Estimates, from a fitted model

# ML-estimated band gap [electron volts]
Zn3In4S9: 2.83
Sn0.997Se0.98S0.02: 0.88
Zn7Lu4SeS12: 2.89
Sr2BaB2S6: 3.37
Dy2SrCs2SiS7: 3.24
Cs2ZnI2Cl2: 4.81
Ag3Yb2CsTe5: 0.85
Li0.4InCu0.45Ag0.1Te2: 1.08